Surrogate-model predictions

Task: estimate the estimated HSE06 result for the Pd_Si substitutional defect in the first coordination shell of F substituting for Si in c-Si.
Answer: fixed-charge binding energy (q = +1) 2 eV